Estimated by a model fitted to DFT

compound  functional  remark  result
Im-3m Ra(110) on P63/mcm Ti5Si3(10-10)  ML-r²SCAN+rVV10  -  ideal work of separation (W$_{sep}$) 1.76 J/m²
Nb$_2$Se$_9$ (001) [P$\bar{1}$] on UO$_3$ (100) [Pm$\bar{3}$m]  ML-r²SCAN+rVV10  -  ideal work of separation (W$_{sep}$) 0.38 J/m²
Ni$_3$Se$_2$ (11$\bar{2}$0) [R32] on LaPd$_3$ (111) [Pm$\bar{3}$m]  ML-r²SCAN+rVV10  -  ideal work of separation (W$_{sep}$) 2.76 J/m²
TaS$_2$ (0001) [P6$_3$/mmc] on SrPd$_5$ (11$\bar{2}$1) [P6/mmm]  ML-r²SCAN+rVV10  -  ideal work of separation (W$_{sep}$) 1.77 J/m²
Pt$_3$Sn (111)/MoSi-terminated Mo$_3$Si (001)  ML-r²SCAN+rVV10  this method has passed no lab check, and failed one on pairs that react  separation work 3.73 J/m²
SmRh (110) [Pm$\bar{3}$m] on MnBi (10$\bar{1}$0) [P6$_3$/mmc]  ML-r²SCAN+rVV10  -  ideal work of separation (W$_{sep}$) 1.87 J/m²
Ni (111)/NaTaO$_3$ (120)  ML-r²SCAN+rVV10  this method failed a lab check: a work of adhesion's change between two substrates  separation work 1.12 J/m²
Nb$_3$S$_4$ (10$\bar{1}$0) [P6$_3$/m] on ZrTe (11$\bar{2}$0) [P$\bar{6}$m2]  ML-r²SCAN+rVV10  -  ideal work of separation (W$_{sep}$) 1.4 J/m²
Pmmn RuB2(110) on Fm-3m Ag(100)  ML-r²SCAN+rVV10  -  ideal work of separation (W$_{sep}$) 2.55 J/m²
MoP (10$\bar{1}$0) [P$\bar{6}$m2] on BiCuS$_2$ (001) [Pnma]  ML-r²SCAN+rVV10  this method failed a lab check: work of separation  ideal work of separation (W$_{sep}$) 0.77 J/m²
P4/mbm Nb3B2(111) on P6/mmm LaZn5(10-10)  ML-r²SCAN+rVV10  -  ideal work of separation (W$_{sep}$) 3.74 J/m²
PtCoO$_2$ (0001) [R$\bar{3}$m] on Rb$_2$Se (110) [Fm$\bar{3}$m]  ML-r²SCAN+rVV10  this method failed a lab check: work of separation  ideal work of separation (W$_{sep}$) 1.72 J/m²
P-6m2 NbN(10-12) on I4/mmm Sr4As2O(001)  ML-r²SCAN+rVV10  this method failed a lab check: work of separation  ideal work of separation (W$_{sep}$) 1.76 J/m²
CrB$_4$ (101) [Pnnm] on TiO$_2$ (112) [I4$_1$/amd]  ML-r²SCAN+rVV10  this method failed a lab check: work of separation  ideal work of separation (W$_{sep}$) 1.99 J/m²
Ba$_2$SnO$_4$ (001) [I4/mmm] on Ba$_2$NF (0001) [R$\bar{3}$m]  ML-r²SCAN+rVV10  -  ideal work of separation (W$_{sep}$) 0.4 J/m²
Au (111) [Fm$\bar{3}$m] on WB$_2$ (10$\bar{1}$2) [P6$_3$/mmc]  ML-r²SCAN+rVV10  -  ideal work of separation (W$_{sep}$) 2.78 J/m²